Output of a DFT surrogate for known or invented materials (not simulated directly):

We ran ML-r2SCAN+rVV10 with HSE06 band edges on ZrAl₃(101) on a CaMg₂Bi₂(10-11) substrate (remark: this method failed a lab check) and found that its hole barrier is 0.0 eV.

When PtCoO₂(0001) on a K₂PtCl₆(111) substrate is calculated with ML-r2SCAN+rVV10 with HSE06 band edges (remark: this method failed a lab check), the hole barrier is 2.5 eV.

When Ru(10-11) on a Bi₂Sn₂O₇(110) substrate is calculated with ML-r2SCAN+rVV10 with HSE06 band edges (remark: this method failed a lab check), the hole barrier is 2.6 eV.

We ran ML-r2SCAN+rVV10 with HSE06 band edges on ErAs(100) on a PoO₂(110) substrate (remark: this method failed a lab check; 4f levels left out) and found that its hole barrier is 2.5 eV.

When Fm-3m HfN(100) on 6H SiC(10-10) is calculated with ML-r2SCAN+rVV10 with HSE06 band edges (remark: this method failed a lab check), the hole barrier is 1.3 eV.

When LiGa(110) on a SrBi₂O₄(100) substrate is calculated with ML-r2SCAN+rVV10 with HSE06 band edges (remark: this method failed a lab check), the hole barrier is 2.9 eV.

We ran ML-r2SCAN+rVV10 with HSE06 band edges on I-4 Zr3Te(110) on P-4m2 InGaP2(100) [zincblende (110)] (remark: this method failed a lab check) and found that its hole barrier is 1.0 eV.

When ScPt(111) on a Ba₃MgNb₂O₉(11-20) substrate is calculated with ML-r2SCAN+rVV10 with HSE06 band edges (remark: this method failed a lab check), the hole barrier is 3.9 eV.